| Compound | Symmetry | System | Theory | Remark | Result |
|---|---|---|---|---|---|
| Nb | - | dilute Co dopant | ML-r²SCAN | - | heat of solution from its element 0.27 eV |
| C4H14B5NS11 | P-1 | - | ML-r²SCAN+rVV10 | - | mean electron effective mass 3.3 m_e |
| MnNi2O4 | I4_1/a | - | ML-PBEsol | - | formation energy -1.25 eV/atom |
| Ni6PdAl | P4/mmm | (112) surface | ML-r²SCAN | - | adsorption energy of H by r2SCAN -0.73 eV |
| BaFe2O3 | C2/m | - | ML-HSE06 | - | predicted band gap 2.01 eV |
| K3Be3ZnIn9S19 | P31m | - | ML-r²SCAN+rVV10 | - | hole mass 1.76 m_e |
| AlF3 | P63/m | - | ML-HSE06 | - | predicted band gap 10.23 eV |
| Ca2GeO4(10-1) surface | P2_1/c | from the bulk band edges | ML-r²SCAN | - | ionization energy 6.62 eV |
| amorphous Zr66N34 | - | - | ML-r²SCAN | a learned potential made the glass | density 6.45 g/cm³ |
| CaYCCl | P6_3mc | - | ML-r²SCAN | - | bulk modulus 67 GPa |
| Nb3Sb contact to Si(110) | - | - | ML-r²SCAN | - | interface energy 0.53 J/m² |
| Hf2ON2 | P1 | Cl_i | an ML model of the study of a defect (r²SCAN, against HSE06's band edges) | further charges may be stable | defect's formation energy in mid-gap, under the growth that favours it 5.21 eV |
| BaCu2Ge2 | I4/mmm | (103) surface | ML-r²SCAN | - | work function 3.28 eV |
| a-HfO2 covered by crystalline MoW | - | - | ML-r²SCAN | a learned potential made the glass; this method failed a lab check | effective work function 3.95 eV |
| SrHg2N2(0001) [P-3m1] covered by NaBr(100) [Fm-3m] | - | - | ML-r²SCAN+rVV10 | this method failed a lab check | work of separation 0.40 J/m² |
| LaPt2(100) [Fd-3m]/Li3Sb(100) [Fm-3m] interface | - | - | ML-r²SCAN+rVV10 with HSE06 band edges | this method failed a lab check | electron barrier 0.69 eV |